Surrogate-model predictions

## HfSiO4 (I41/amd), hafnium vacancy beside molybdenum replacing a hafnium atom
ML-predicted HSE06 results
neutral complex dissociation energy: 3.8 eV

## La2O3 (P-3m1), interstitial palladium diffusion, hexagonal, charge +1
estimated HSE06 results
kinetic barrier to long-range diffusion: 0.76 eV

## monoclinic ZrO2, In on Zr's site next to P on Zr's site
ML-HSE06 results
binding energy of the pair in charge state +1: 0.63 eV

## monoclinic HfO2, manganese interstitial beside a potassium interstitial
ML-estimated HSE06 results
remark: shallow levels aren't counted
energy of the +1/0 transition below the conduction band bottom: 1.6 eV

## 2H-AlN, Mo on Al's site next to O on N's site
ML-HSE06 results
energy lowering upon pairing, Mo_Al(+3) + O_N(+1) → Mo_Al–O_N(+4): -2.22 eV

## 4H-SiC (P63mc), first-neighbour pair formed by the N-on-Si substitution and a single Bi atom replacing Si
estimated HSE06 results
binding energy (positive if they attract) (Bi_Si(-1) + N_Si(-1) → Bi_Si–N_Si(-2)): 0.71 eV

## zircon, ZrSiO4, Cd_Zr-O_Si pair
ML-HSE06 results
remark: shallow levels aren't counted
+1/0 ionization level above the VBM: 0.74 eV

## bixbyite Sc2O3, F at an interstitial site immediately neighbouring substitutional Li on the Sc site
ML-HSE06 results
binding energy (positive if they attract) (between neutral defects): 1.67 eV

## bulk 2H-MoS2, first-neighbour pair formed by Be on the Mo sublattice and substitutional Ga on the Mo site
ML-predicted HSE06 results
remark: shallow levels aren't counted
E(-1/-2) − E_VBM: 0.51 eV

## InP (F-43m), O on interstitial sites in charge state -2, zinc-blende
estimated HSE06 results
migration barrier: 1.86 eV

## diamond-cubic Ge (Fd-3m), nearest-neighbor pair of a Be_i interstitial and cobalt in place of one germanium atom
surrogate HSE06 results
binding energy associated with Co_Ge(-1) + Be_i(0) → Co_Ge–Be_i(-1): 0.73 eV

## alpha-Al2O3 (R-3c), Ge on Al's site next to interstitial N
ML-estimated HSE06 results
neutral-state association energy: 3.11 eV

## bixbyite In2O3 (Ia-3), P atom occupying an In site beside I substituting for O
ML-HSE06 results
binding energy, neutral complex from neutral partners: 1.05 eV

## diamond, 1NN complex of Fe at an interstitial site with an extra Co atom between lattice sites
ML-estimated HSE06 results
remark: shallow levels aren't counted
thermodynamic 0/-1 level above the valence band: 4.58 eV

## GeO2 (P3121), Co migration by the interstitial mechanism, α-quartz, charge +3
ML-r2SCAN results
energy barrier for diffusion (excluding formation): 0.45 eV

## wurtzite GaN (P63mc), Cd on Ga's site next to interstitial Na
surrogate HSE06 results
binding energy (positive if they attract) (between neutral defects): 3.36 eV

## orthorhombic Si2N2O, complex of carbon on the nitrogen site and tellurium replacing a nitrogen atom
estimated HSE06 results
neutral complex dissociation energy: 3.7 eV

## cubic GaAs, complex of substitutional La on the Ga sublattice and Se substituting for As
ML-predicted HSE06 results
binding energy when E_F lies at the valence band's top: 0.22 eV

## SiGe, ordered as zinc blende (the real alloy is random), Cr_Ge-H_i pair
ML-estimated HSE06 results
binding energy evaluated at mid-gap: 0.6 eV

## diamond cubic Si (Fd-3m), extra N atom between lattice sites with interstitial Si as its nearest neighbour
ML-estimated HSE06 results
equilibrium binding energy at the conduction band's bottom: 2.75 eV

## Cu2O, interstitially diffusing Be with charge +2, cuprite
estimated r2SCAN results
migration barrier: 0.59 eV

## wurtzite ZnO (P63mc), C on Zn's site next to Sb on Zn's site
surrogate HSE06 results
reaction energy gain for C_Zn(0) + Sb_Zn(+1) → C_Zn–Sb_Zn(+1): 1.27 eV

## zinc-blende ZnSe, vacancy of Se next to interstitial Zn
ML-predicted HSE06 results
remark: shallow levels aren't counted
ε(+4/+2) above the valence band maximum: 0.15 eV

## β-Ga2O3, Be on Ga's site next to Mo on Ga's site
ML-HSE06 results
equilibrium binding energy at mid-gap: 0.94 eV

## GaSb-I, F_Sb-P_Ga complex
surrogate HSE06 results
pair binding energy (F_Sb(0) + P_Ga(+2) → F_Sb–P_Ga(+2)): 1.06 eV

## TaN, Na substituting Ta and migrating via a Ta vacancy, WC-type
surrogate r2SCAN results
hopping barrier for long-range diffusion: 3.5 eV

## rutile SnO2, nearest-neighbor pair of a N atom at an interstitial site and substitutional Ta on the Sn sublattice
ML-estimated HSE06 results
equilibrium binding energy at the valence band's top: -0.57 eV

## Hf0.5Zr0.5O2 in hafnia's polar orthorhombic form, with Hf and Zr in alternate (001) planes, Y on Zr's site next to interstitial Cr
ML-HSE06 results
binding energy of the pair in charge state +2: 0.67 eV

## InGaZnO4 (P2/m), nearest-neighbor pair of a F_i interstitial and Fe substituting for In, an ordered alloy
surrogate HSE06 results
binding energy (positive if they attract) (Fe_In(0) + F_i(+1) → Fe_In–F_i(+1)): 0.38 eV

## 2H-WSe2 (P63/mmc), Zn occupying one W site directly beside a single Na atom replacing W
estimated HSE06 results
neutral complex dissociation energy: 1.6 eV

## ZnTe, vacancy-mediated Si_Zn (V_Zn partner), q = -2, zinc-blende
ML-HSE06 results
migration enthalpy: 1.77 eV

## cubic GaP, one Se atom in place of a host P atom immediately neighbouring interstitial Cr
estimated HSE06 results
remark: shallow levels aren't counted
transition level above valence band (+2/+1): 0.83 eV